ML estimates for real and hypothetical materials (not simulated directly).

Within ML-DFT-r2SCAN, the interface between Co₃W and a-Al₂O₃ (remark: a learned potential made the glass) is found to have a rigid work of separation of 1.82 J m⁻².

Within ML-DFT-r2SCAN, a (0001)-oriented surface of KO₃Pd₂ (R-3m) is found to have a VBM depth below vacuum of 1.24 eV.

Cr₂Mg₂S₅ (Pmm2) was studied in ML-DFT-r2SCAN, where its ε_s equals 11.6.

melt-quenched amorphous Ni₆₉Ta₃₁ was studied in ML-DFT-r2SCAN (remark: a learned potential made the glass), where its formation energy relative to the pure elements equals -0.14 eV/atom.

Seᵢ in SSe₇Zn₈ (F-43m) was studied in ML-r2SCAN with HSE06 band edges (remark: further charges may be stable), where its trap level E_t − E_v (+/0) equals 0.42 eV.

Within ML-r2SCAN+rVV10 with HSE06 band edges, the interface between Pb(001) and ZnO(10−10) is found to have an E_c − E_F at the interface of -0.05 eV.

Ag₃In/Si(111), with Zn segregated at the interface was studied in ML-r2SCAN with HSE06 band edges (remark: this method failed a lab check), where its E_c − E_F at the interface equals 0.72 eV.

Within ML-r2SCAN+rVV10 with HSE06 band edges, Li_Zn in CdTe₂Zn (P3m1) (optimal growth conditions for forming the defect) (remark: further charges may be stable) is found to have a defect formation energy at mid-gap of -0.15 eV.

Within ML-r2SCAN with HSE06 band edges, ZrCr₂/β-Ga₂O₃(100) (remark: this method failed a lab check) is found to have an E_c − E_F at the interface of 0.23 eV.

Within ML-r2SCAN+U, As₂Mg₉MnO₁₆ (R-3m) is found to have a valence-band hole effective mass of 13.3 m_e.

Within ML-r2SCAN+U, O₂₄S₆Sb₃Zr (R3) is found to have a predicted bandgap of 0.71 eV.

BaNaO₃Tl (Cc) was studied in ML-DFT-r2SCAN, where its average electron effective mass equals 0.42 m_e.